Machine-learning estimates, not calculations

crystal	space group	case	functional	remark	result
molybdenite (molybdenum disulphide)	P63/mmc, #194	Zr_Mo–Va_Mo pair	ML-estimated HSE06	-	binding energy (positive if they attract) (Fermi level at the valence band's top) 1.1 eV
tungstenite (tungsten disulfide)	P63/mmc, #194	Sn_W–N_i pair	ML-estimated HSE06	-	binding energy (positive if they attract) (Sn_W(-1) + N_i(+1) → Sn_W–N_i(0)) 0.91 eV
wurtzite AlN	P63mc	B on Al's site next to O on N's site	surrogate HSE06	-	binding energy (positive if they attract) (B_Al(0) + O_N(+1) → B_Al–O_N(+1)) 0.73 eV
zincblende Si0.5Ge0.5	-	Be_Si–Mg_Si pair, an ordered alloy	ML-predicted HSE06	-	binding energy (positive if they attract) (Be_Si(-2) + Mg_Si(-1) → Be_Si–Mg_Si(-3)) -0.36 eV
bixbyite indium(III) oxide	-	Sn_In–N_i pair	ML-HSE06	-	binding energy (positive if they attract) (Sn_In(+1) + N_i(0) → Sn_In–N_i(+1)) 0.1 eV
zircon (ZrSiO4)	-	Mg_Zr–Mg_Zr pair	ML-HSE06	shallow levels aren't counted	transition level above valence band (-2/-3) 1.78 eV
tetragonal STO	I4/mcm, #140	B_Ti–S_O pair	ML-HSE06	shallow levels aren't counted	transition level above valence band (+5/+3) 1.24 eV
α-quartz silica	P3221, #154	Ga_O–Lu_Si pair	ML-HSE06	shallow levels aren't counted	transition level below conduction band (+1/0) 4.35 eV
α-aluminum oxide	-	Cl_O–S_O pair	surrogate HSE06	-	binding energy (positive if they attract) (Cl_O(+1) + S_O(0) → Cl_O–S_O(+1)) 0.36 eV
gallium arsenide (GaAs)	-	B_Ga–S_As pair	surrogate HSE06	-	binding energy (positive if they attract) (B_Ga(0) + S_As(+1) → B_Ga–S_As(+1)) -0.27 eV
garnet YAG	-	bromine diffusing interstitially, charge state +1	estimated r2SCAN	-	migration barrier 0.72 eV
gallium nitride (GaN)	-	complex of a lithium interstitial and a vanadium interstitial	ML-predicted HSE06	shallow levels aren't counted	transition level below conduction band (+1/0) 0.1 eV
cubic diamond (carbon)	-	N_C–Li_i pair	surrogate HSE06	-	binding energy (positive if they attract) (N_C(-1) + Li_i(+1) → N_C–Li_i(0)) 3.65 eV
rhombohedral yttrium oxyfluoride	-	zirconium diffusing interstitially, charge state 0	ML-estimated r2SCAN	-	migration barrier 1.61 eV
3C-silicon carbide	-	zirconium–vacancy pair moving on the silicon sublattice, charge state +4	ML-r2SCAN	-	migration barrier 5.03 eV
zinc oxide (ZnO)	-	Cl_O–Cr_i pair	surrogate HSE06	shallow levels aren't counted	transition level below conduction band (+3/+2) 1.57 eV